Machine-learning estimates, not calculations

We ran ML-estimated HSE on Sr at the Zn position neighboring Li at the Zn position (SrZn–LiZn) in zinc-blende ZnS (remark: shallow levels aren't counted) and found that its (0/-1) charge transition level above the VBM is 0.17 eV.
We ran ML-HSE on Cd on Sn's site next to Ti on Sn's site in rutile SnO2 in P42/mnm and found that its E_bind (neutral pair from neutral constituents, positive means attraction) is 0.72 eV.
When Au migration by the interstitial mechanism in Y2O3 in Ia-3 (bixbyite, charge +3) is calculated with ML-r²SCAN, the migration barrier is 1.4 eV.
When Sn at the Hf position neighboring K at the Hf position (SnHf–KHf) in monoclinic HfO2 in No. 14 is calculated with ML-HSE, the E_bind (neutral pair from neutral constituents, positive means attraction) is 0.58 eV.
When an interstitial C atom neighboring Mn at the Hf position (C(i)–Mn(Hf)) in monoclinic ZrHfO4 in No. 7 (alloy in an ordered configuration) is calculated with surrogate HSE (remark: shallow levels aren't counted), the (+2/-1) charge transition level above the VBM is 3.46 eV.
We ran ML-predicted HSE on Be at the Si position neighboring Be at the Si position (BeSi–BeSi) in hafnon (HfSiO4) and found that its E_bind (Fermi energy at mid-gap, positive means attraction) is -1.41 eV.
When diffusion of the Pd(Si)-v(Si) complex in cubic Si in No. 227 (diamond-cubic, doubly positive) is calculated with estimated r²SCAN, the migration barrier is 1.4 eV.
When Mg on Sc's site next to a vacancy of Sc in cubic Sc2O3 in Ia-3 is calculated with surrogate HSE, the E_bind ((Mg(Sc)-v(Sc))^{-1} formed from Mg(Sc)^{-1} + v(Sc)^{0}, positive means attraction) is 0.29 eV.